> what's the room-temperature ML-estimated work function of KFeAs?
2.4 eV
Short answer: ML-estimated work function of Si<sub>0.99</sub>Ge<sub>0.01</sub> is 4.9 eV.